Approximate values from a learned model for materials that may not exist

ML-r²SCAN gives YAu2Ga (P63/mmc) a plasma frequency of 4.98 eV.
ML-r²SCAN predicts that NdZr2In (R-3m) has a plasma frequency of 3.12 eV.